Learned estimates of DFT results for possibly hypothetical materials.

ZnAgRu₄Se₆ (P3̄m1, No. 164) | ML-r²SCAN+rVV10 | plasma frequency 1.8 eV